Estimated by a model fitted to DFT

{"compound": "4H-SiC", "space_group": "P63mc", "system": "nearest-neighbor pair of a Fe_i interstitial and a Be atom occupying a C site", "method": "estimated HSE06", "binding energy when E_F lies at the conduction band's bottom [eV]": 0.93}
{"compound": "ZrO2", "system": "-6 state of Zn_Zr with a neighbouring V_Zr, monoclinic", "method": "surrogate r2SCAN", "migration barrier [eV]": 2.04}
{"compound": "monoclinic HfO2", "system": "Ca on Hf's site next to Ni on Hf's site", "method": "ML-HSE06", "defect-pair binding energy for Ca_Hf(-2) + Ni_Hf(-3) → Ca_Hf–Ni_Hf(-5) [eV]": -0.96}
{"compound": "monoclinic Ga2O3", "system": "Li substituting for Ga paired with an extra, interstitial Be atom", "method": "estimated HSE06", "remark": "shallow levels aren't counted", "+2/+1 thermodynamic level (from VBM) [eV]": 0.37}
{"compound": "zinc-blende GaAs", "space_group": "F-43m", "system": "O on As's site next to Re on Ga's site", "method": "surrogate HSE06", "binding energy of the 0 complex [eV]": 0.83}
{"compound": "wurtzite AlN", "system": "nearest-neighbour pair of Sn at a site normally held by Al and Mg at a site normally held by Al", "method": "estimated HSE06", "equilibrium binding energy at the conduction band's bottom [eV]": -0.32}